Rough figures, taken from calculations and perturbed at random

monoclinic HfO₂, hafnium-site yttrium next to hafnium-site silicon by approximate HSE06 hybrid DFT (remark: the host may rearrange around Y_Hf(+1)) => association energy (Si_Hf⁺ + Y_Hf⁺ ⇌ (Si_Hf-Y_Hf)²⁺, isolated defects minus complex) 0.78 eV
4H-SiC, silicon-site titanium next to carbon-site fluorine by approximate HSE06 hybrid DFT => association energy (Fermi energy at the conduction band edge, isolated defects minus complex) 2.29 eV
wurtzite AlN [P63mc], Sc on Al's site next to Si on Al's site by approximate HSE06 hybrid DFT => association energy (Sc_Al⁰ + Si_Al⁻ ⇌ (Sc_Al-Si_Al)⁻, isolated defects minus complex) 1.01 eV